* Ta6Ca7O21 (R-3m): ML-r²SCAN+rVV10 shear modulus G 89 GPa